Within ML-r2SCAN with HSE06's shift, amorphous Bi–Si–O (28.6 at.% Bi, 9.5 at.% Si and 61.9 at.% O) (remark: a learned potential made the glass; this method failed a lab check) is found to have a predicted Tauc band gap of 3.52 eV. Within ML-r2SCAN with HSE06's shift, amorphous Sb37Se37S26 (remark: a learned potential made the glass; this method failed a lab check) is found to have a predicted Tauc band gap of 1.47 eV. Within ML-r2SCAN with HSE06's shift, amorphous Ti31Sc8Te49Se12 (remark: a learned potential made the glass; this method failed a lab check) is found to have a predicted Tauc band gap of 1.44 eV. Within ML-r2SCAN with HSE06's shift, amorphous La–Pb–Al–Hf–O (23.6 at.% La, 11.8 at.% Pb, 5.5 at.% Al, 1.3 at.% Hf and 57.9 at.% O) (remark: a learned potential made the glass; this method failed a lab check) is found to have a predicted Tauc band gap of 3.13 eV.